Source of all values: a machine-learned model estimating the named method's output, not calculations or measurements. Some random noise has been added.

Our surrogate HSE06 estimate of the binding energy (drop in energy from two distant neutral defects to one neutral pair) for silicon containing the N interstitial and a substitutional Nb atom as nearest neighbours is 2.3 eV.
For a system consisting of silicon containing Fe at an interstitial site attached to the N2V complex (remark: all defects neutral), the surrogate HSE06 stepwise interstitial binding energy is 1.66 eV.
Our surrogate HSE06 estimate of the defect-defect binding energy for a complex of Br on the N sublattice and P substituting for N at nearest-neighbour separation in BN (P63/mmc) (remark: all defects neutral) is about 2.7 eV.
With the surrogate HSE06 functional, the neutral binding energy (referenced to the two isolated neutral defects, positive if pairing is favoured) for a pair of adjacent defects in Sc2O3 (Ia-3) comprising the Hf-on-Sc substitution and W at a site normally held by Sc works out to -0.3 eV.
Surrogate r2SCAN puts the interfacial work of separation (both surfaces relaxed, impurity retained by the one that binds it more strongly) for Cr(110)/N-ended tungsten carbide-type TaN(0001) with 7.4 atoms of Mg per square nanometre between film and substrate (remark: not checked against measurements) at 1.9 J/m².
Going by surrogate HSE06, the pair binding energy (neutral charge states, negative if unbound) for Sr on a host lattice site immediately neighbouring interstitial C in germanium should be 2.20 eV.
We consider substitutional Zr on the Si site adjacent to the H_i defect in SiGe (F-43m), for which the surrogate HSE06 pairing energy (isolated neutral defects minus neutral pair, positive if bound) is 0.8 eV.
When N substituting for O and Bi at a site normally held by Zr in adjacent positions in the ZrO2 (P21/c) lattice is treated with surrogate HSE06, the pair binding energy (neutral charge states, negative if unbound) is 3.53 eV.
